an ML model of a dielectric-dependent hybrid with spin–orbit coupling predicts that PbSnO3/Ba0.5Pb0.5TiO3 on BaSnO3(001) (remark: this method failed a lab check) has a CBO (Ba$_{0.5}$Pb$_{0.5}$TiO$_3$ relative to PbSnO$_3$) of -0.19 eV.

an ML model of a dielectric-dependent hybrid with spin–orbit coupling gives PbSn0.5Ti0.5O3/Ba0.5Sr0.5ZrO3 on KNbO3(001) (remark: this method failed a lab check) a CBO (Ba$_{0.5}$Sr$_{0.5}$ZrO$_3$ relative to PbSn$_{0.5}$Ti$_{0.5}$O$_3$) of 1.23 eV.

an ML model of a dielectric-dependent hybrid with spin–orbit coupling predicts that LaAl0.75Sc0.25O3/LaAlO3 on K0.5Ag0.5NbO3(001) (remark: this method failed a lab check) has a CBO (LaAlO$_3$ relative to LaAl$_{0.75}$Sc$_{0.25}$O$_3$) of -0.55 eV.

an ML model of a dielectric-dependent hybrid with spin–orbit coupling predicts that the KTaO$_3$/KTa$_{0.5}$Sb$_{0.5}$O$_3$ heterojunction on a (001) SrTiO$_3$ substrate (remark: this method failed a lab check) has a CBO (KTa$_{0.5}$Sb$_{0.5}$O$_3$ relative to KTaO$_3$) of 1.26 eV.

an ML model of a dielectric-dependent hybrid with spin–orbit coupling gives β-Al0.75Ga1.25O3/β-Al1.5In0.5O3 on β-Ga2O3(−201) (remark: this method failed a lab check) a CBO (β-Al$_{1.5}$In$_{0.5}$O$_3$ relative to β-Al$_{0.75}$Ga$_{1.25}$O$_3$) of 0.43 eV.

an ML model of a dielectric-dependent hybrid with spin–orbit coupling gives β-Al0.25In0.25Ga1.5O3/β-Al0.5Ga1.5O3 on β-AlGaO3(−201) (remark: this method failed a lab check) a CBO (β-Al$_{0.5}$Ga$_{1.5}$O$_3$ relative to β-Al$_{0.25}$In$_{0.25}$Ga$_{1.5}$O$_3$) of 0.31 eV.

an ML model of a dielectric-dependent hybrid with spin–orbit coupling gives the BaSnO$_3$/NaNb$_{0.75}$Sb$_{0.25}$O$_3$ heterojunction on a (001) SrZr$_{0.75}$Sn$_{0.25}$O$_3$ substrate (remark: this method failed a lab check) a CBO (NaNb$_{0.75}$Sb$_{0.25}$O$_3$ relative to BaSnO$_3$) of 0.36 eV.

an ML model of a dielectric-dependent hybrid with spin–orbit coupling gives the PbHf$_{0.5}$Sn$_{0.5}$O$_3$/Ba$_{0.5}$Ca$_{0.5}$SnO$_3$ heterojunction on a (001) CaZr$_{0.5}$Ge$_{0.5}$O$_3$ substrate (remark: this method failed a lab check) a CBO (Ba$_{0.5}$Ca$_{0.5}$SnO$_3$ relative to PbHf$_{0.5}$Sn$_{0.5}$O$_3$) of -0.23 eV.